Machine-learning estimates, not calculations

| Compound | Symmetry | Case | Method | Remark | Result |
|---|---|---|---|---|---|
| Al2O3 | R-3c | W migration by the vacancy mechanism, corundum, on Al's site, paired with a vacancy of Al, charge 0 | ML-predicted DFT-r2SCAN | - | migration barrier 3.01 eV |
| β-gallium sesquioxide | C2/m | Zn-for-Ga substitution neighboring a Ni interstitial defect | ML-predicted DFT-HSE06 | - | E_bind (Zn(Ga)[0] + Ni(i)[2+] ⇌ (Zn(Ga)-Ni(i))[2+], energy released on pairing) 0.55 eV |
| gallium mononitride | - | Te-for-N substitution neighboring a Te-for-N substitution | ML-predicted DFT-HSE06 | shallow levels aren't counted | (3+/2+) triple donor level above the valence band 0.05 eV |
| bixbyite diindium trioxide | Ia-3 | Be-for-In substitution neighboring a vanadium interstitial defect | ML-predicted DFT-HSE06 | - | E_bind (Be(In)[-] + vanadium(i)[3+] ⇌ (Be(In)-vanadium(i))[2+], energy released on pairing) 2.54 eV |
| beta-trisilicon tetranitride | P6_3/m | Sn-for-Si substitution neighboring a Zn-for-Si substitution | estimated DFT-HSE06 | shallow levels aren't counted | (2-/4-) transition level above the valence band 4.99 eV |
| rhombohedral perovskite lanthanum aluminium oxide | - | Ca-for-La substitution neighboring a W-for-La substitution | estimated DFT-HSE06 | - | E_bind (Ca(La)[-] + W(La)[3+] ⇌ (Ca(La)-W(La))[2+], energy released on pairing) 0.53 eV |
| α-quartz silicon(IV) oxide | P3_221 | Be-for-Si substitution neighboring a Sr-for-Si substitution | ML-estimated DFT-HSE06 | shallow levels aren't counted | (2-/3-) triple acceptor level above the valence band 4.79 eV |
| germanium | - | Ba at a substitutional site neighboring a Fe interstitial defect | surrogate DFT-HSE06 | shallow levels aren't counted | (+/0) donor level above the valence band 0.34 eV |
| monoclinic hafnium(IV) oxide | P2_1/c | As-for-Hf substitution neighboring a vanadium interstitial defect | ML-predicted DFT-HSE06 | - | E_bind (EF = Ev + Eg/2, energy released on pairing) 0.87 eV |
| rutile titanium(IV) oxide | P4_2/mnm | O vacancy neighboring a Na interstitial defect | estimated DFT-HSE06 | - | E_bind (V(O)[0] + Na(i)[+] ⇌ (V(O)-Na(i))[+], energy released on pairing) 0.19 eV |
| h-boron nitride | P6_3/mmc | Mo-for-B substitution neighboring a Ti-for-B substitution | ML-predicted DFT-HSE06 | - | E_bind (neutral pair from neutral constituents, energy released on pairing) 1.24 eV |
| monoclinic ZrO2 | P21/c | W on Zr's site next to interstitial Cr | ML-predicted DFT-HSE06 | shallow levels aren't counted | (4+/3+) transition level below the conduction band 2.88 eV |